Li3Fe4As4 (114) (#99) / ML-RPBE / adsorption energy of CH3 by RPBE 0.89 eV
Ti3V6Ga2Si7 (#131) / ML-r²SCAN / shear modulus 128 GPa
CsSc4P12Zn2Sn2 (#139) / ML-r²SCAN / predicted band gap 0.00 eV
Sr2Co2O5 (#84) / ML-r²SCAN+U / static dielectric constant 16.2
Hf3Zr4Ti (132) (#25) / ML-r²SCAN / surface energy 1.86 J/m²
amorphous Ge52As10Te38 / ML-r²SCAN with HSE06's shift (remark: a learned potential made the glass; this method failed a lab check) / predicted Tauc gap 0.34 eV
CsNdMnS3 (#63), Cs vacancy migration, ion charge: 2, path: the easiest / ML-r²SCAN+rVV10 on a learned potential's paths / migration barrier 0.89 eV
Cu3HfO5 (#2) / ML-r²SCANh / static dielectric constant 13.4